Within ML-r2SCAN with HSE06's shift, amorphous Al78B11Li6Ga5 oxide (remark: a learned potential made the glass; this method failed a lab check) is found to have a predicted optical band gap Eg from the Tauc plot of 5.42 eV. Ta0.55Al0.17Hf0.14Zr0.14O2.19 glass was studied in ML-r2SCAN with HSE06's shift (remark: a learned potential made the glass; this method failed a lab check), where its predicted optical band gap Eg from the Tauc plot equals 4.82 eV. La0.37Al0.29Si0.21In0.13O1.605 glass was studied in ML-r2SCAN with HSE06's shift (remark: a learned potential made the glass; this method failed a lab check), where its predicted optical band gap Eg from the Tauc plot equals 5.19 eV. Ta0.67Hf0.24Ti0.09O2.335 glass was studied in ML-r2SCAN with HSE06's shift (remark: a learned potential made the glass; this method failed a lab check), where its predicted optical band gap Eg from the Tauc plot equals 4.56 eV. Ag0.36Ge0.52Te0.12 glass was studied in ML-r2SCAN with HSE06's shift (remark: a learned potential made the glass; this method failed a lab check), where its predicted optical band gap Eg from the Tauc plot equals 0.39 eV. BSrAlOxNy glass (B:Sr:Al = 62:23:15, O:N = 50:50) was studied in ML-r2SCAN with HSE06's shift (remark: a learned potential made the glass; this method failed a lab check), where its predicted optical band gap Eg from the Tauc plot equals 4.59 eV. amorphous Si51Hf49 oxynitride with 25% N was studied in ML-r2SCAN with HSE06's shift (remark: a learned potential made the glass; this method failed a lab check), where its predicted optical band gap Eg from the Tauc plot equals 4.40 eV. AlSiLaCaOxNy glass (Al:Si:La:Ca = 45:27:14:14, O:N = 83:17) was studied in ML-r2SCAN with HSE06's shift (remark: a learned potential made the glass; this method failed a lab check), where its predicted optical band gap Eg from the Tauc plot equals 5.19 eV. Within ML-r2SCAN with HSE06's shift, Hf0.35Ag0.16Te0.49 glass (remark: a learned potential made the glass; this method failed a lab check) is found to have a predicted optical band gap Eg from the Tauc plot of 1.64 eV. Within ML-r2SCAN with HSE06's shift, B0.75Na0.15Al0.1O1.35 glass (remark: a learned potential made the glass; this method failed a lab check) is found to have a predicted optical band gap Eg from the Tauc plot of 7.36 eV. Y0.61Lu0.2Hf0.19O1.595 glass was studied in ML-r2SCAN with HSE06's shift (remark: a learned potential made the glass; this method failed a lab check), where its predicted optical band gap Eg from the Tauc plot equals 5.31 eV. Within ML-r2SCAN with HSE06's shift, Sb0.63Te0.37 glass (remark: a learned potential made the glass; this method failed a lab check) is found to have a predicted optical band gap Eg from the Tauc plot of 0.33 eV. Sn0.53P0.07S0.4 glass was studied in ML-r2SCAN with HSE06's shift (remark: a learned potential made the glass; this method failed a lab check), where its predicted optical band gap Eg from the Tauc plot equals 0.50 eV. Al0.49Si0.36Hf0.15O1.755 glass was studied in ML-r2SCAN with HSE06's shift (remark: a learned potential made the glass; this method failed a lab check), where its predicted optical band gap Eg from the Tauc plot equals 6.15 eV. B0.44Ta0.21Ga0.18Si0.17O1.795 glass was studied in ML-r2SCAN with HSE06's shift (remark: a learned potential made the glass; this method failed a lab check), where its predicted optical band gap Eg from the Tauc plot equals 5.29 eV. Within ML-r2SCAN with HSE06's shift, Si0.55Ta0.27Al0.18O2.045 glass (remark: a learned potential made the glass; this method failed a lab check) is found to have a predicted optical band gap Eg from the Tauc plot of 5.16 eV. Ga0.76Sn0.12P0.12O1.68 glass was studied in ML-r2SCAN with HSE06's shift (remark: a learned potential made the glass; this method failed a lab check), where its predicted optical band gap Eg from the Tauc plot equals 3.50 eV. Within ML-r2SCAN with HSE06's shift, Si0.66Bi0.26Hf0.08O1.87 glass (remark: a learned potential made the glass; this method failed a lab check) is found to have a predicted optical band gap Eg from the Tauc plot of 4.64 eV. amorphous La73Al27 oxynitride with 34% N was studied in ML-r2SCAN with HSE06's shift (remark: a learned potential made the glass; this method failed a lab check), where its predicted optical band gap Eg from the Tauc plot equals 3.17 eV. LaSiOxNy glass (La:Si = 82:18, O:N = 69:31) was studied in ML-r2SCAN with HSE06's shift (remark: a learned potential made the glass; this method failed a lab check), where its predicted optical band gap Eg from the Tauc plot equals 3.27 eV. Within ML-r2SCAN with HSE06's shift, Ag0.03As0.03Se0.94 glass (remark: a learned potential made the glass; this method failed a lab check) is found to have a predicted optical band gap Eg from the Tauc plot of 1.24 eV. amorphous Si54Nb36Mg10 oxide was studied in ML-r2SCAN with HSE06's shift (remark: a learned potential made the glass; this method failed a lab check), where its predicted optical band gap Eg from the Tauc plot equals 4.61 eV. Within ML-r2SCAN with HSE06's shift, AlHfOxNy glass (Al:Hf = 86:14, O:N = 57:43) (remark: a learned potential made the glass; this method failed a lab check) is found to have a predicted optical band gap Eg from the Tauc plot of 4.23 eV. Ca0.46Ge0.31Al0.23O1.425 glass was studied in ML-r2SCAN with HSE06's shift (remark: a learned potential made the glass; this method failed a lab check), where its predicted optical band gap Eg from the Tauc plot equals 4.82 eV.